Rough figures, taken from calculations and perturbed at random

crystal, space group, system, functional, remark, result
germanium, -, gallium-vacancy complex (VGe–GaGe), approximate HSE, -, Eb for Ga_Ge^- + V_Ge^0 → (Ga_Ge-V_Ge)^- (isolated defects minus complex) 0.84 eV
β-Si3N4, P63/m, Hf on Si's site next to Mg on Si's site, approximate HSE, -, (2−/−) charge transition level below the CBM 3.75 eV
cadmium(II) telluride, -, tellurium divacancy (VTe–VTe), approximate HSE, -, Eb for V_Te^2+ + V_Te^2+ → (V_Te-V_Te)^4+ (isolated defects minus complex) -1.22 eV
cubic scandium(III) oxide, -, oxygen divacancy (VO–VO), approximate HSE, -, (+/2+) charge transition level below the CBM 1.5 eV
ZnTe, F-43m, Al on Zn's site next to a vacancy of Te, approximate HSE, the host may rearrange around Al_Zn–v_Te(-1); Al_Zn–v_Te can rearrange into a lower defect; v_Te can rearrange into a lower defect, Eb for Al_Zn^+ + V_Te^0 + 2 e⁻ → (Al_Zn-V_Te)^- (isolated defects minus complex) 2.12 eV
monoclinic hafnium zirconate, Pc, "lanthanum–fluorine defect pair (LaZr–FO), chemically ordered alloy", approximate HSE, -, Eb for F_O^+ + La_Zr^0 → (F_O-La_Zr)^+ (isolated defects minus complex) 0.42 eV
gallium(III) phosphide, -, zinc–magnesium defect pair (ZnGa–MgGa), approximate HSE, -, Eb for EF = Ev + Eg/2 (isolated defects minus complex) -0.02 eV
bixbyite In2O3, Ia-3, Al on In's site next to Mo on In's site, approximate HSE, -, Eb for Al_In^0 + Mo_In^2+ → (Al_In-Mo_In)^2+ (isolated defects minus complex) 0.44 eV
4H-carborundum, -, nitrogen–boron defect pair (NC–BC), approximate HSE, -, Eb for B_C^0 + N_C^+ → (B_C-N_C)^+ (isolated defects minus complex) 0.66 eV
cubic boron monoarsenide, -, hydrogen–vacancy defect pair (H_i–V_As), approximate HSE, v_As–H_i(0) can rearrange into a lower defect; v_As–H_i(-1) can rearrange into a lower defect; v_As–H_i can rearrange into a lower defect, (−/0) charge transition level below the CBM 0.47 eV
aluminium nitride, -, "interstitial sulfur (S_i) diffusion, charge state 0", approximate r²SCAN, -, barrier to long-range migration in three dimensions 0.75 eV
cubic dicopper oxide, Pn-3m, vacancy–zinc defect pair (VO–ZnCu), approximate HSE, -, (0/+) charge transition level above the VBM 1.33 eV